Neural-network predictions for real and hypothetical materials (not calculations).

RuAl on Cd2SeTe(001) / ML-DFT-r2SCAN / interface energy: 0.94 J/m^2